## amorphous In5Te91S4
ML-r2SCAN+rVV10 results
remark: a learned potential made the glass
energy of formation: 0.07 eV/atom

## K3Y2SbTe6 (C2/m)
ML-r2SCAN+rVV10 results
effective mass of electrons: 0.84 m0

## 1L-ZrSe2 in contact with HfSiS
ML-r2SCAN+rVV10 results
work of adhesion W_adh for rigid separation: 0.27 J/m2

## Rb2SrCl4 (Cmce)
ML-r2SCAN results
formation energy from the elements: -2.49 eV/atom

## LaYGa2P2O11 (P-1), V on Ga's site, in the growth that favours it most
ML-r2SCAN with HSE06 band edges results
remark: further charges may be stable
formation energy with the Fermi level at midgap: 0.39 eV

## AlAs/AlSb0.6875As0.3125, (001) orientation, at the in-plane lattice constant of InP
ML-HSE06 + spin-orbit coupling results
remark: this method failed a lab check
VBO (AlAs relative to AlAs0.3125Sb0.6875): -0.62 eV

## AgSbTe3 (P6_3/mmc)
ML-r2SCAN+rVV10 results
average linear thermal expansivity at T = 300 K: 17.3 ppm/°C

## Ga4Si3 (P4/mmm)
ML-r2SCAN results
predicted electronic band gap: 0.00 eV

## Al2In4Ga2BN9 (I-4m2)
ML-r2SCAN+rVV10 results
formation energy from the elements: -0.58 eV/atom

## ZnSe2O7 (C2/c), (1 1 0) slab
ML-r2SCAN+U+rVV10 results
VBM depth below vacuum: 9.05 eV

## ordered BaTe0.5S0.5 (R-3m), (10-14) slab, from the bulk band edges
ML-r2SCAN+rVV10 results
VBM depth below vacuum: 4.39 eV

## GeCo2 (P-3m1), (01-13) slab
ML-vdW-DF3-opt2 results
work function: 4.82 eV